Surrogate-model predictions for real and hypothetical materials (not calculations).

When HfTa2Cr8In [P3m1] is calculated with ML-r²SCAN, the plasma frequency is 2.92 eV.
When the interface between CuAl2 and ZnTe(001) is calculated with ML-r²SCAN, the interface energy is 0.86 J/m².
When KCo2Fe9 [P6/mmm] is calculated with ML-PBEsol, the predicted band gap is 0.00 eV.
We ran ML-r2SCAN, quasi-harmonic to first order on holmium orthovanadate (HoVO4) [I4_1/amd] and found that its mean linear thermal expansion at 300 K by r2SCAN is 3.6 10⁻⁶/K.
When RhSBr [R3m] is calculated with ML-HSE06+D3, the formation energy is -0.59 eV/atom.
We ran ML-r²SCAN on La3Zn2B2N3 [I4/mmm] and found that its formation energy is -1.07 eV/atom.
We ran ML-r2SCAN+rVV10 on a-Al0.38Hf0.34Ti0.28O1.81 (remark: a learned potential made the glass) and found that its formation energy is -3.43 eV/atom.
When In0.5625Al0.3125Ga0.125P/Zn0.75Cd0.25S0.375Se0.625 on GaSb(110) is calculated with ML-HSE06 with spin–orbit coupling (remark: this method failed a lab check), the electron barrier from the first layer into the second is -0.21 eV.
When a W3Hf/HfO2 gate stack, with 4.5 interfacial O atoms per nm² is calculated with ML-r²SCAN (remark: a learned potential made the glass), the unrelaxed work of separation is 3.65 J/m².
We ran ML-r2SCAN+U on Ba3SrMo2O9 [P1] and found that its mean electron effective mass is 3.1 m_e.
When Ga4Sb2Te6Mo3Rh [P-1] is calculated with ML-PBEsol with spin–orbit coupling, the phonon-limited resistivity at 300 K is 129 μΩ cm.
When Mo with Zn in solid solution (450 K) is calculated with ML-r²SCAN, the free energy of segregation to grain boundaries is -0.56 eV.
We ran ML-r²SCAN on AgInAl4Te8(26-1) surface [C2] and found that its surface energy is 0.38 J/m2.
We ran ML-r²SCAN on a-S27Sb16Se57 (remark: a learned potential made the glass) and found that its static dielectric constant is 12.1.
When BaIn5CoNi [P2221] is calculated with ML-r²SCAN, the shear modulus is 33.5 GPa.
When the olivine-type BeAl2O4(100)/In(101) interface is calculated with ML-r2SCAN+rVV10 (remark: this method failed a lab check), the work of separation is 1.15 J/m².
When the interface between Ni and 3C-SiC(110) is calculated with ML-r2SCAN with HSE06 band edges (remark: this method failed a lab check), the electron barrier is 0.72 eV.
When amorphous Si66Y23Ta11 oxynitride with 12% N is calculated with an ML model of a learned potential, the density is 3.68 g/cm³.
We ran ML-r²SCAN on a crystalline Zr3MoC4/HfO2 gate stack (remark: a learned potential made the glass; this method failed a lab check) and found that its effective work function is 4.15 eV.
We ran ML-r2SCAN+rVV10 on C5H5NO4S [P2_12_12_1] and found that its formation energy is -0.48 eV/atom.
We ran ML-r²SCAN on Mn2Cr2As3 [R-3m] and found that its phonon-limited resistivity at 300 K is 65 μΩ cm.
We ran ML-r²SCAN on an AlY/HfSiO4 gate stack, with 4.5 interfacial O atoms per nm² (remark: a learned potential made the glass) and found that its unrelaxed work of separation is 2.30 J/m².
We ran ML-r2SCAN+rVV10 on trigonal Ta2N(10-10) with a tetragonal Ti5Si4(001) overlayer (remark: this method failed a lab check) and found that its work of separation is 4.11 J/m².
We ran ML-r²SCAN on the interface between Ru2Si and Ge(110) and found that its interface energy is 0.65 J/m².
We ran ML-r²SCAN on LaSc2Zn9 [P-4] and found that its phonon-limited resistivity at 300 K is 53 μΩ cm.
We ran ML-r²SCAN on calcium scandate (CaSc2O4) [Pnma] and found that its electronic permittivity by r2SCAN is 4.20.
We ran ML-r²SCAN on Ni6AgAu5 [Cmmm] and found that its formation energy is 0.13 eV/atom.
We ran ML-r²SCAN on MgZnIn5(112) surface [P4/mmm] and found that its work function is 3.95 eV.
We ran ML-r2SCAN+rVV10 with HSE06 band edges on Sb on Ge's site in MgGeSb2 [I-42d] (remark: further charges may be stable) and found that its transition level above valence band (+1/0) is 0.80 eV.
We ran ML-r²SCAN on a-Sr0.51Si0.42Ti0.07O1.49 (remark: a learned potential made the glass) and found that its formation energy is -3.19 eV/atom.
When the ML GaTe/NbN(100) interface is calculated with ML-r2SCAN+rVV10 with HSE06 band edges (remark: this method failed a lab check), the electron barrier is 0.28 eV.
When Pd5Pt6Co [Immm] is calculated with ML-r²SCAN, the predicted band gap is 0.00 eV.